We used a machine-learned model to estimate what the named method would give for every value below; these are not calculations or measurements. Some random noise has been added.

Going by surrogate r2SCAN, the segregation energy for Ta at an interstitial site placed at the Pd-on-Ge(001) interface (remark: an idealized interface) should be -2.9 eV.
For the binding energy (positive if they attract) (between neutral defects) for the (V_O–Y_N) defect complex in sinoite (disilicon dinitride oxide), the surrogate HSE06 value is about 2.70 eV.
For the best-site segregation energy of an interstitial Ag atom at the SiGe(110) face beneath a layer of Hf4CuSi4 (remark: an idealized interface), surrogate r2SCAN yields -2.2 eV.
The relaxed adhesion energy (work per area to split the interface, minimized over which surface keeps the impurity) that surrogate r²SCAN+rVV10 assigns to a layer of Sn(100) on a substrate of HfSi2(111) with a sheet density of 5.3e14 B atoms per cm² sandwiched between them (remark: this method has passed no lab check, and failed one on pairs that react) is 1.18 J m-2.
The work of adhesion (energy per area to part the interface into relaxed surfaces, leaving the impurity where the energy is lower) for a film of Sn(100) on rock salt-type TaN(001) with Mn at a coverage of 1.20 ML at the interface (remark: this method has passed no lab check, and failed one on pairs that react), according to surrogate r²SCAN+rVV10, is 4.5 J m-2.
We report the surrogate r2SCAN interfacial segregation energy (energy at the preferred interface site, taking the semiconductor interior as zero) for Zr at an interstitial site where Tl meets SiGe(001) (remark: an idealized interface) as about -1.8 eV.
The entry for a defect pair of interstitial silver and a nickel substitutional on germanium (Ag_{i}–Ni_{Ge}) in zinc-blende GeSi (F-43m, No. 216, an ordered alloy) records the surrogate HSE06 pairing energy for neutral defects (isolated defects minus complex) as 1.48 eV.
Property: segregation energy per atom (most stable interface position minus a position inside the semiconductor); system: one Ag atom in an interstitial position at the interface of Si(001) with an overlayer of a-SiO1.22N0.52 (remark: an idealized interface; a learned potential made the glass); surrogate r2SCAN value: -1.8 eV.
[surrogate r2SCAN] The work of separation (relaxed, with the impurity staying on whichever surface gives the lower energy) for Ta(110) on BeO(11-20) with 5.7e14 H atoms per square centimetre where the two meet (remark: not checked against measurements) is about 0.7 J m-2.
In the surrogate r2SCAN description of an extra Ta atom between lattice sites where a-Ho2Si2O7 meets Si(001) (remark: an idealized interface; a learned potential made the glass), the best-site segregation energy is -0.1 eV.
We report the surrogate HSE06 complex binding energy (positive if bound) for neutral defects for an interstitial Fe atom neighboring an interstitial vanadium atom in alpha-quartz silica (P3₂21, no. 154) as 1.89 eV.
